Q: What does ML-r²SCAN give for N₆VY₈ in #148?
A: The ρ(300 K) is 49 μΩ cm.